Machine-learning estimates for possibly hypothetical materials (not calculations):

crystal	space group	case	functional	remark	result
CaxPb1−xHfO3 (x = 0.5)/BiInO3 heterojunction, coherently strained to (001)-oriented Ba0.5Pb0.5SnO3	-	-	an ML model of a dielectric-dependent hybrid + SOC	this method failed a lab check	conduction band discontinuity ΔE_c (positive if higher in the second layer) -1.15 eV
Ba4Bi8Zn	Pmm2	-	ML-r2SCAN+rVV10	-	compression modulus 33.5 GPa
melt-quenched amorphous gallium-antimony-tellurium (22 at.% Ga, 30 at.% Sb and 48 at.% Te)	-	-	ML-r2SCAN+rVV10	a learned potential made the glass	E 27.4 GPa
MoN on 6H-SiC(0001)	-	-	ML-r²SCAN	-	γ_int -2.72 J m⁻²
O4SiZn2	Pnma	Y_i center, in the growth that favours it most	ML-r2SCAN with HSE06 band edges	further charges may be stable	defect formation energy at mid-gap 1.65 eV
Nd2AlO3N	I4mm	-	ML-r²SCAN	without LO-TO splitting	top zone-centre optical mode 716 cm^-1
TlVO(SO4)2	P212121	Cr on V's site, in the growth that favours it most	ML-r2SCAN with HSE06 band edges	further charges may be stable	defect formation energy at mid-gap 1.28 eV
TcTi on amorphous Al2O3	-	-	ML-r²SCAN	a learned potential made the glass	unrelaxed work of separation 3.04 J m⁻²